Calculated results with some random noise added

Calculations on a tungsten atom occupying a hafnium lattice site complexed with a calcium atom occupying a hafnium lattice site in baddeleyite-type HfO2 with approximate hybrid DFT (HSE06) yield a trap level E_t − E_v (-/0) of 3.38 eV.
With approximate hybrid DFT (HSE06), we obtain for hydrogen in an interstitial position complexed with a lanthanum atom occupying a calcium lattice site in fluorite CaF2 (remark: the host may rearrange around La_Ca–H_i(-1); the host may rearrange around La_Ca–H_i(-2)) a trap level E_t − E_v (2-/-) of 9.55 eV.
Calculations on a niobium atom occupying a zirconium lattice site complexed with a lanthanum atom occupying a zirconium lattice site in monoclinic O2Zr with approximate hybrid DFT (HSE06) yield a trap level E_t − E_v (2-/-) of 4.6 eV.
Calculations on a hafnium atom occupying an yttrium lattice site complexed with a hafnium atom occupying an yttrium lattice site in cubic O3Y2 with approximate hybrid DFT (HSE06) (remark: at or just beyond a band edge in HSE06) yield a trap level E_t − E_v (2-/-) of 5.79 eV.